Estimates from a network trained on simulations:

With ML-r2SCAN with HSE06's shift, we obtain for amorphous In80Sn15W5 oxide (remark: a learned potential made the glass; this method failed a lab check) an estimated optical gap E_opt from Tauc extrapolation of 2.41 eV.